A fitted model's guesses for materials that may not exist (not simulated directly)

We ran ML-r²SCAN with HSE06 band edges on a LaZn5/H-terminated diamond(111) Schottky contact (remark: this method failed a lab check) and found that its Schottky barrier Φn is 4.21 eV.